Approximate values from a learned model for materials that may not exist (not calculations)

crystal; symmetry; case; theory; remark; result
ZnGa2SnP4; I-42m, no. 121; V_P center, in the growth that favours it most; ML-r²SCAN with HSE06 band edges; further charges may be stable; formation energy (EF = Eg/2) 2.00 eV
amorphous SiO2/HfO2 with a mixed-oxide dipole layer (75% Ta, 25% Gd); -; -; ML-DFT-r2SCAN; "a learned potential made the glass; this method failed a lab check; the HfO2 is largely crystalline"; ΔVth -0.173 V
KNaSb2Se4; P1; interstitial Se, in the growth that favours it most; ML-r²SCAN+rVV10 with HSE06 band edges; further charges may be stable; formation energy (EF = Eg/2) 0.65 eV
α-neodymium metaborate(100) surface; -; -; ML-DFT-r2SCAN; -; surface formation energy 0.58 J m⁻²
largely disordered Mg3Nb gate on a-SiO2; -; -; ML-DFT-r2SCAN; a learned potential made the glass; unrelaxed W_sep 1.90 J m⁻²
strontium zinc oxide; Pmc2_1, no. 26; vacancy-mediated Sr self-diffusion, ion charge: 2, path: the easiest; ML-r²SCAN on a learned potential's paths; -; diffusion barrier 1.20 eV
Mg5AuZn4; P-6m2, no. 187; -; ML-DFT-r2SCAN; -; plasma energy 6.57 eV
PtSn(201) surface; P2_13, no. 198; -; ML-DFT-r2SCAN; -; work function φ 4.53 eV
amorphous 51.9HfO2–25.2Y2O3–19.3Ta2O5–3.7La2O3 (mol%); -; -; ML-DFT-r2SCAN; a learned potential made the glass; dielectric constant κ (static) 19.8
HfRhZnAl; F-43m, no. 216; -; ML-DFT-r2SCAN; -; plasma energy 2.03 eV
In2Re3BiAs5S; Fmm2, no. 42; -; ML-r²SCAN+rVV10; -; shear elastic modulus 68 GPa
amorphous Ge35Ga21Sb13Se31; -; -; ML-r²SCAN+rVV10; a learned potential made the glass; Young's modulus E 50.8 GPa
trigonal InSiTe3(0001) on rhombohedral GeTe(11-20); -; -; ML-r²SCAN+rVV10 with HSE06 band edges; -; VBO (film relative to the substrate) -0.69 eV
RaMg(SeO4)2; R-3, no. 148; -; ML-DFT-r2SCAN; -; average electron effective mass 0.52 mₑ
Cd0.5Mg0.5Se/In0.625Ga0.375P on GaSb(110); -; -; ML-HSE06+SOC; this method failed a lab check; VBO (first layer relative to the second layer) -1.06 eV
Pt5ZnI; P4/mmm; -; ML-DFT-r2SCAN; -; K0 130 GPa
YRu2Pt2Rh3; P-3m1, no. 164; -; ML-DFT-r2SCAN; -; K0 228 GPa
CaTe2O5; P21/c; F on O's site; ML-r²SCAN with HSE06 band edges; further charges may be stable; acceptor level (0/-) above Ev 3.18 eV
P5H23C18SN2O3; P21; -; ML-r²SCAN+rVV10; -; average electron effective mass 7.5 mₑ
K3AuSe2; R-3c, no. 167; -; ML-r²SCAN+rVV10; -; shear elastic modulus 7.8 GPa
CuAlGeS4; I-4; Cl on S's site; ML-r²SCAN with HSE06 band edges; further charges may be stable; donor level (+/0) above Ev 1.61 eV
amorphous 51.2HfO2–25Ta2O5–23.8SiO2 (mol%); -; -; ML-r²SCAN+rVV10; a learned potential made the glass; Young's modulus E 101 GPa
Hg7Cd24ReTe32; P-43m, no. 215; -; ML-r²SCAN+rVV10; -; shear elastic modulus 12.5 GPa
Y2FeRh3; R-3m, no. 166; -; ML-DFT-r2SCAN; -; predicted E_gap 0.00 eV